Predictions of a model fitted to DFT (not calculations)

Within ML-r²SCAN, BaSn(PO4)2 (Fmm2) is found to have an electronic dielectric constant of 2.83. MgGa2SiAs4 (P-42m) was studied in ML-r2SCANh, where its electronic dielectric constant equals 9.7. Within ML-HSE06, Li2BeGeS4 (Pna21) is found to have an electronic dielectric constant of 4.42. SrLaZnRuO6 (Pc) was studied in ML-r2SCAN and HSE06, where its electronic dielectric constant equals 5.29. Bi2Ga4O9 (Cmmm) was studied in ML-HSE06, where its electronic dielectric constant equals 4.23. Within ML-r²SCAN, OsSbSe (P21/c) is found to have an electronic dielectric constant of 17.2. NiTiV2O8 (I-4m2) was studied in ML-r²SCAN, where its electronic dielectric constant equals 5.97. SrMgFe(AsO4)2(O2) (P-1) was studied in ML-r2SCAN+U and HSE06, where its electronic dielectric constant equals 3.67.